# Values estimated by a neural network for real and hypothetical materials (not first-principles results)

compound	symmetry	theory	estimated band gap Eg [eV]
Cs5H4Br	C2/m, no. 12	ML-r²SCAN+rVV10	2.99